Approximate values from a learned model (not simulated directly):

TaN-terminated Ta$_{2}$N($\bar{1}$2$\bar{1}$1) with a Rh(001) overlayer by ML-r²SCAN+rVV10 (remark: this method failed a lab check) -> work of separation 5.33 J/m²
YF$_{3}$(111) with a Ti(0001) overlayer by ML-r²SCAN+rVV10 (remark: this method failed a lab check) -> work of separation 1.37 J/m²